Values estimated by a neural network for possibly hypothetical materials (not simulated directly).

With ML-r2SCAN+U, we obtain for LiPbCoO4 [Imma] (for T = 300 K) a κ_lat without phonon-isotope scattering of 11.8 W m⁻¹ K⁻¹. With ML-r2SCAN+rVV10, we obtain for HgGa2O4 [Fd-3m] a mean κ_lat at 300 K with no phonon–isotope scattering (r2SCAN phonon BTE) of 4.1 W m⁻¹ K⁻¹. Calculations on TlRhF6 [R-3] (for T = 300 K) with ML-r²SCAN yield a κ_lat without phonon-isotope scattering of 3.5 W m⁻¹ K⁻¹. Calculations on SrTiTeO6 [P-31c] (for T = 300 K) with ML-r²SCAN yield a κ_lat without phonon-isotope scattering of 5.9 W m⁻¹ K⁻¹. Calculations on Ho2CdTe4 [Fd-3m] (for T = 300 K) with ML-r²SCAN yield a κ_lat without phonon-isotope scattering of 2.40 W m⁻¹ K⁻¹. Calculations on CsTaPS6 [P21/c] (for T = 300 K) with ML-r2SCAN+rVV10 yield a κ_lat without phonon-isotope scattering of 0.52 W m⁻¹ K⁻¹. With ML-r²SCAN, we obtain for BaMg3TiP4 [Cm] (for T = 300 K) a κ_lat without phonon-isotope scattering of 3.5 W m⁻¹ K⁻¹. With ML-r2SCAN+rVV10, we obtain for H2Si2O3 [P1] a mean κ_lat at 300 K with no phonon–isotope scattering (r2SCAN phonon BTE) of 4.1 W m⁻¹ K⁻¹. With ML-r²SCAN, we obtain for BiGaTeO6 [P312] (for T = 300 K) a κ_lat without phonon-isotope scattering of 5.4 W m⁻¹ K⁻¹. With ML-r2SCAN+rVV10, we obtain for LiTlSiTe4 [I-4] a mean κ_lat at 300 K with no phonon–isotope scattering (r2SCAN phonon BTE) of 1.41 W m⁻¹ K⁻¹. Calculations on BaNdCdPSe2 [C2/c] (temperature: 300) with ML-r²SCAN yield a mean κ_lat at 300 K with no phonon–isotope scattering (r2SCAN phonon BTE) of 1.63 W m⁻¹ K⁻¹. Calculations on Sr2Pa2S7 [R3] with ML-r²SCAN yield a mean κ_lat at 300 K with no phonon–isotope scattering (r2SCAN phonon BTE) of 1.40 W m⁻¹ K⁻¹. Calculations on Ca4LuZrO4F7 [Cc] with ML-r²SCAN yield a mean κ_lat at 300 K with no phonon–isotope scattering (r2SCAN phonon BTE) of 1.68 W m⁻¹ K⁻¹. With ML-r²SCAN, we obtain for KPbVO5 [P-1] (at 300 K) a κ_lat without phonon-isotope scattering of 1.63 W m⁻¹ K⁻¹. With ML-r²SCAN, we obtain for Ca2ZnSbAs [P21/m] (for T = 300 K) a κ_lat without phonon-isotope scattering of 1.62 W m⁻¹ K⁻¹. Calculations on Pr3UB4H3O12 [Cc] (for T = 300 K) with ML-r²SCAN yield a κ_lat without phonon-isotope scattering of 2.27 W m⁻¹ K⁻¹.